ML-r²SCAN gives ScPdAuZn [F-43m] a T_lum (film thickness 10 nm) of 59.9 %.
ML-r²SCAN predicts that La3MgB [Pm-3m] has an interband ε_2 averaged over 800–2500 nm of 32.2.
ML-r²SCAN predicts that InCuMg [Cmmm, No. 65] has a dielectric loss factor ε″ at 633 nm wavelength of 24.2.
ML-r²SCAN gives VZrB [Cmcm, No. 63] a g(E_F) of 0.627 per eV per atom.